Approximate values: calculated results with some random noise added.

Within the approximate HSE06 + spin-orbit coupling approximation, the hole barrier from Al0.8125Ga0.1875As into Al0.625Ga0.375As for the AlxGa1−xAs (x = 0.8125)/AlxGa1−xAs (x = 0.625) heterojunction, (110) orientation, at the in-plane lattice constant of GaAs takes the value -0.23 eV.
Turning to the AlxGa1−xSb (x = 0.5)/GaSb heterojunction, (110) orientation, at the in-plane lattice constant of InAs, the approximate HSE06 + spin-orbit coupling hole barrier from Al0.5Ga0.5Sb into GaSb amounts to about -0.29 eV.
The approximate HSE06 + spin-orbit coupling hole barrier from ZnSe into Hg0.5Zn0.4375Mg0.0625S for the ZnSe/Hg0.5Zn0.4375Mg0.0625S heterojunction, (110) orientation, at the in-plane lattice constant of ZnSe is about 0.36 eV.
With exchange and correlation described by approximate HSE06 + spin-orbit coupling, the hole barrier from Si into Si0.09375Ge0.90625 for the Si/Si1−xGex (x = 0.90625) heterojunction, (001) orientation, at the in-plane lattice constant of Si is -0.77 eV.
Within the approximate HSE06 + spin-orbit coupling approximation, the hole barrier from InP into InAs0.4375P0.5625 for the InP/InAs1−xPx (x = 0.5625) heterojunction, (001) orientation, at the in-plane lattice constant of InP takes the value about -0.29 eV.
If approximate HSE06 + spin-orbit coupling is used for the MgS1−xSex (x = 0.4375)/MgS1−xSex (x = 0.75) heterojunction, (001) orientation, at the in-plane lattice constant of InP, the resulting hole barrier from MgS0.5625Se0.4375 into MgS0.25Se0.75 is about 0.04 eV.
For the hole barrier from LaGa0.25Sc0.75O3 into Ba0.5Ca0.5SnO3 for the LaGaxSc1−xO3 (x = 0.25)/BaxCa1−xSnO3 (x = 0.5) heterojunction, (001) orientation, at the in-plane lattice constant of PrScO3, the approximate dielectric-dependent hybrid + spin-orbit coupling value is about 0.7 eV.
Within approximate HSE06 + spin-orbit coupling, the hole barrier from In0.4375Al0.5625As into In0.75Al0.25As0.125P0.875 for the InxAl1−xAs (x = 0.4375)/In0.75Al0.25As0.125P0.875 heterojunction, (110) orientation, at the in-plane lattice constant of InP comes to 0.38 eV.
Applied to the β-(AlxGa1−x)2O3 (x = 0.125)/β-(AlxGa1−x)2O3 (x = 0.625) heterojunction, (001) orientation, at the in-plane lattice constant of β-Al1.25Ga0.75O3 (remark: this method failed a lab check: barrier for holes), approximate dielectric-dependent hybrid + spin-orbit coupling gives the hole barrier from β-Al0.25Ga1.75O3 into β-Al1.25Ga0.75O3 as about 0.22 eV.
Method: approximate HSE06 + spin-orbit coupling; property: hole barrier from In0.25Al0.75As0.1875P0.8125 into Al0.8125Ga0.1875As0.9375P0.0625; structure: the In0.25Al0.75As0.1875P0.8125/Al0.8125Ga0.1875As0.9375P0.0625 heterojunction, (110) orientation, at the in-plane lattice constant of GaAs; value: about -0.2 eV.
